Calculated results with some random noise added

crystal & case & method & remark & transition level above valence band (+2/+1) [eV] \\
\hline
ferroelectric orthorhombic HfO$_2$ & Sc$_{\mathrm{Hf}}$–Si$_{\mathrm{Hf}}$ & approximate HSE06 & the host may rearrange around Sc_Hf–Si_Hf(+1); the host may rearrange around Sc_Hf–Si_Hf(+2) & 0.99 \\